Neural-network predictions for known or invented materials (not simulated directly)

According to ML-r2SCAN+rVV10, Na2Nd7MgBr11O7 [P-1, triclinic] (remark: without LO-TO splitting) has a highest zone-center phonon of 607 cm-1. According to ML-r2SCAN+rVV10, In3Si3Sn2GeSbP2 [P63/mmc] (remark: without LO-TO splitting) has a highest zone-center phonon of 447 cm-1. According to ML-DFT-r2SCAN, Mg2I [P-62m, hexagonal] (remark: without LO-TO splitting) has a highest zone-center phonon of 314 cm-1. At the ML-DFT-r2SCAN level, Zn3ZrS5 [P31m, trigonal] (remark: without LO-TO splitting) shows a highest zone-center phonon of 381 cm-1.